Estimates, from a fitted model

For each compound: ML-estimated band gap E_g [electronvolts]; ML-estimated elastic modulus [GPa]
TeCl (P-1, triclinic): 1.72, 19.7
strontium cerium oxide SrCe2O6: 3.15, 164
LiNb3Bi4Te12: 0.22, 52
Cd3PI3: 2.38, 27.2
cobalt samarium manganese oxide Co0.9Sm0.1MnO3: 1.31, 211
zinc barium mercury sulfide Zn0.2Ba1.8HgS5: 2.43, 44.7
CdSbTe2Br: 1.36, 33.5
CuCdC4N4: 4.27, 15.0